Output of a DFT surrogate (not first-principles results)

crystal  space group  system  method  remark  formation energy (charge +2, Fermi level at VBM) [eV]
CaZnO₂  Fd-3m, cubic  N_{O}, optimal growth conditions for forming the defect  ML-r2SCAN with HSE06 band edges  further charges may be stable  0.51
Sr2ScGaO5  Ima2  S on O's site, in the growth that favours it most  ML-r2SCAN with HSE06 band edges  further charges may be stable  0.90